MgMn3Ir2Rh2 in #47 was studied in ML-DFT-r2SCAN, where its estimated band gap equals 0.00 eV.
Within an ML model of a dielectric-dependent hybrid + spin-orbit coupling, BiGaO3/K0.5Na0.5SbO3 on SrTiO3(001) (remark: this method failed a lab check) is found to have a hole barrier from BiGaO3 into K0.5Na0.5SbO3 of 1.53 eV.